{"formula": "ruthenium in aluminum at 650 K", "xc": "ML-r²SCAN", "free energy of segregation to grain boundaries [eV]": -0.48}
{"formula": "iodine in aluminum at 400 K", "xc": "ML-r²SCAN", "free energy of segregation to grain boundaries [eV]": -1.81}
{"formula": "scandium in aluminum at 900 K", "xc": "ML-r²SCAN", "free energy of segregation to grain boundaries [eV]": -0.36}
{"formula": "molybdenum in titanium at 750 K", "xc": "ML-r²SCAN", "free energy of segregation to grain boundaries [eV]": -0.41}
{"formula": "barium in ruthenium at 700 K", "xc": "ML-r²SCAN", "free energy of segregation to grain boundaries [eV]": -1.91}
{"formula": "palladium in aluminum at 500 K", "xc": "ML-r²SCAN", "free energy of segregation to grain boundaries [eV]": -0.38}
{"formula": "Tc in Ni at 550 K", "xc": "ML-r²SCAN", "free energy of segregation to grain boundaries [eV]": -0.22}
{"formula": "Be in Ti at 450 K", "xc": "ML-r²SCAN", "free energy of segregation to grain boundaries [eV]": -0.39}